Estimates for ideal, clean interfaces

[estimated r2SCAN+rVV10] R-3m B6P(10-11) on Fm-3m SrS(100): ideal work of separation = 0.68 J/m^2
[estimated r2SCAN+rVV10] film of NdGa2(0001) [P6/mmm] on Pd(110) [Fm-3m]: ideal work of separation = 4.27 J/m^2
[estimated r2SCAN+rVV10] film of BaNbO3(100) [Pm-3m] on Pd3Sn(100) [Pm-3m]: ideal work of separation = 2.65 J/m^2
[estimated r2SCAN+rVV10] Au(001) on NbSi2(0001) (C40 structure) (remark: this method has passed no lab check, and failed one on pairs that react): ideal work of separation = 2.85 J/m^2
[estimated r2SCAN+rVV10] interface between Ti(0001) and W2C(111) (remark: this method has passed no lab check, and failed one on pairs that react): ideal work of separation = 5.14 J/m^2
[estimated r2SCAN+rVV10] film of Pt2B(0001) [P63/mmc] on Si3N4(10-10) [P63/m] (remark: this method failed a lab check: work of separation): ideal work of separation = 2.49 J/m^2
[estimated r2SCAN+rVV10] I4/mcm Fe2B(101) on P-31c Ti6O(10-10): ideal work of separation = 4.51 J/m^2
[estimated r2SCAN+rVV10] film of Nb(110) [Im-3m] on NdHg(110) [Pm-3m]: ideal work of separation = 2.61 J/m^2
[estimated r2SCAN+rVV10] film of Hf5Si3(0001) [P63/mcm] on Co(100) [Fm-3m]: ideal work of separation = 4.34 J/m^2
[estimated r2SCAN+rVV10] film of TaC(100) [Fm-3m] on MnPt(001) [P4/mmm]: ideal work of separation = 2.9 J/m^2
[estimated r2SCAN+rVV10] interface between Ta(110) and V-ended SrVO3(001) (remark: this method has passed no lab check, and failed one on pairs that react): ideal work of separation = 3.65 J/m^2
[estimated r2SCAN+rVV10] film of BaCu2O2(001) [I41/amd] on Cs2S3(010) [Cmc21]: ideal work of separation = 0.76 J/m^2
[estimated r2SCAN+rVV10] film of SiO2(10-10) [P3221] on GaGeTe(0001) [R-3m]: ideal work of separation = 0.38 J/m^2
[estimated r2SCAN+rVV10] film of ZrO2(001) [P42/nmc] on KNbO3(100) [Amm2]: ideal work of separation = 0.68 J/m^2
[estimated r2SCAN+rVV10] film of W(110) [Im-3m] on Ti3Al(10-10) [P63/mmc]: ideal work of separation = 4.85 J/m^2
[estimated r2SCAN+rVV10] I4/mmm Pt2Si(101) on P-3m1 ZrSe2(0001) (remark: this method failed a lab check: work of separation): ideal work of separation = 0.73 J/m^2
[estimated r2SCAN+rVV10] film of Y2BiO2(001) [I4/mmm] on GdScO3(001) [Pnma] (remark: this method failed a lab check: work of separation): ideal work of separation = 1.64 J/m^2
[estimated r2SCAN+rVV10] film of KH(100) [Fm-3m] on Bi2Al4O9(010) [Pbam]: ideal work of separation = 0.43 J/m^2
[estimated r2SCAN+rVV10] film of Be(0001) [P63/mmc] on Ba2NF(10-14) [R-3m] (remark: this method failed a lab check: work of separation): ideal work of separation = 1 J/m^2
[estimated r2SCAN+rVV10] film of VN(100) [Fm-3m] on ScSi(010) [Cmcm]: ideal work of separation = 2.06 J/m^2
[estimated r2SCAN+rVV10] Al(001) on Sr-ended SrMoO3(001) (cubic perovskite structure) (remark: this method has passed no lab check, and failed one on pairs that react): ideal work of separation = 0.94 J/m^2
[estimated r2SCAN+rVV10] Pnma Co2Si(101) on Immm CsO(010) (remark: this method failed a lab check: work of separation): ideal work of separation = 1.04 J/m^2
[estimated r2SCAN+rVV10] film of MoO2(100) [P42/mnm] on ZrSiSe(001) [P4/nmm]: ideal work of separation = 0.29 J/m^2
[estimated r2SCAN+rVV10] film of RuO2(110) [P42/mnm] on RuAl(100) [Pm-3m]: ideal work of separation = 3.3 J/m^2
[estimated r2SCAN+rVV10] film of Fe(110) [Im-3m] on Sr2Si(001) [Pnma] (remark: this method failed a lab check: work of separation): ideal work of separation = 2.08 J/m^2
[estimated r2SCAN+rVV10] P63/mcm Ti5Si3(0001) on Imm2 Cu2SnTe3(101): ideal work of separation = 2.63 J/m^2
[estimated r2SCAN+rVV10] film of LaCd(111) [Pm-3m] on MoN(11-20) [P63mc]: ideal work of separation = 2.98 J/m^2
[estimated r2SCAN+rVV10] Ir(001) on Ti-ended Ti2GaC(0001) (211 MAX structure) (remark: this method has passed no lab check, and failed one on pairs that react): ideal work of separation = 6.91 J/m^2
[estimated r2SCAN+rVV10] Pm-3m SrTl(100) on P21/c MoO2(010): ideal work of separation = 2.24 J/m^2
[estimated r2SCAN+rVV10] film of VB(010) [Cmcm] on WSe2(0001) [P63/mmc] (remark: this method failed a lab check: work of separation): ideal work of separation = 1.89 J/m^2
[estimated r2SCAN+rVV10] film of Na(110) [Im-3m] on ScAl3(111) [Pm-3m]: ideal work of separation = 0.98 J/m^2
[estimated r2SCAN+rVV10] film of V3Sb(110) [Pm-3n] on Y2Ti2O7(110) [Fd-3m] (remark: this method failed a lab check: work of separation): ideal work of separation = 2.25 J/m^2